Estimates, from a fitted model

For each compound: ML-estimated bandgap [electron-volts]; ML-estimated modulus of rigidity [GPa]; ML-estimated Debye temperature [kelvins]; ML-estimated atomic volume [Å³ per atom]
europium dibromide (EuBr₂): 3.53 12.5 162 32
KAl0.2Ga0.8O2: 4.90 32.6 401 15.0
Rb₂NaVCl₆ (Fm3̄m, cubic): 2.60 11.1 209 26
ErO₆NbBa₂: 3.79 85 439 14.9
VSe₀.₉₆S₁.₀₄: 0.48 22.9 260 18.6
Ga₃.₂In₀.₈SnS₇: 2.85 19.3 252 24
Li₀.₉₁Cu₁.₀₉MnSnS₄: 1.84 20.1 282 21
Sr₁.₀₅Ca₀.₉₅CrReO₆: 0.28 83 491 11.7
Cs₃Sb₀.₇₃Bi₁.₂₇Cl₉ (P321, trigonal): 2.84 7.4 145 34
Na0.9Li0.1CeS3: 2.07 18.6 253 24
Ge₀.₄Te₀.₆I₂: 1.54 7.1 118 40
EuHgSiSe4: 2.16 17.3 177 27
Cs₃.₂K₀.₈GeS₄: 3.18 7.4 151 34
Li₄TeS₅: 2.13 15.2 286 19.6
K₃Pr₃Ca₂Te₈: 2.21 16.4 179 36
CsGaO6Sn2: 3.65 60 406 14.4
NaLiSb: 0.76 13.6 235 24
TeAsN: 1.17 24.4 230 21
Cs₂Si₂Hg₄Se₈S: 2.17 11.1 136 30
BaCSNBr₀.₂Cl₀.₈: 4.35 11.4 197 23
LiLa₂Co₃O₈: 1.14 70 439 10.9
La₃AlCuTe₇: 1.19 22.3 196 31
SrSc₂Se₄: 1.81 32.0 273 24
ErGeNdO5: 5.09 54 391 13.8
RbLaHgTe₃ (Cmcm, orthorhombic): 1.83 11.4 131 37
Ba3Ga4O9: 4.54 32.1 315 16.2
Mn1.85V2Co0.15O7: 1.80 33.8 417 12.9
Mo₀.₁₅W₀.₈₅S₂: 2.09 42.6 268 17.7
GaSiLiSe₄: 3.08 18.3 244 24
FeAl(BO₃)₂: 2.93 109 807 8.5
Si₅TlBO₁₂: 6.06 49.7 516 13.1
NaBSiS4: 3.97 15.2 303 21